Estimates, from a fitted model

For each compound: ML-estimated energy of formation [eV/atom]; ML-estimated modulus of rigidity [GPa]; ML-estimated mean atomic volume [Å³]; ML-estimated compression modulus [GPa]
Ru3Sb4 -0.21 64 19.52 132
Yb6Ti2Mo7O27 -2.83 74 11.82 170
SiPd3 -0.62 59 13.99 181
CaCo2 -0.04 36.0 16.07 92
EuFS -3.07 42.0 17.61 91
Ce3C4 -0.39 46.1 16.50 95
Na3Cr2P5 -0.45 21.0 19.86 37.9
Tm3Te2 -1.22 31.3 27.7 62
K2SnF6 -2.98 13.9 15.23 26.3
NH4Al(HgO4)2 -1.10 15.0 11.14 42.2
Li3La2NdSb4 -1.07 32.8 26.5 51
DyBa2 0.02 7.4 50.3 13.7
TlIO2F2 -1.11 10.0 18.07 23.3
Fe3In 0.05 43.5 14.01 111
BaNb2Mo2O12 -2.55 39.2 14.37 64
Eu2Ni2O5 -2.45 66 11.75 158
Pd2Ni -0.04 59 13.58 184
Y2Zr2O7 -3.84 92 13.08 167
CoZn0.356Hg0.534 0.07 46.3 14.31 123
MgVBr2 -1.30 20.9 22.5 35.1
GdIn2ClO4 -2.44 42.1 15.39 102
SrCu2I6 -0.85 7.7 36.1 17.3
CaB4 -0.44 104 10.53 153
RbSn2 (space group P6/mmm) -0.27 10.8 37.1 22.5
Ba0.35Sr0.65Ti0.6Zr0.4O3 -3.53 95 13.01 148
Pr5Os2O12 (space group C2/m) -2.89 64 14.16 149
Sm2Eu4Ti2Ru4O21 -2.71 73 12.20 170
Zr2Ni17 -0.25 76 11.97 182
CeCd2 (space group Imma) -0.33 22.1 26.0 52
Nd2C2N4O -1.38 42.2 13.28 104
Au2S3 0.00 14.3 21.8 30.5
DyTl2Br5 -1.52 8.2 33.1 17.1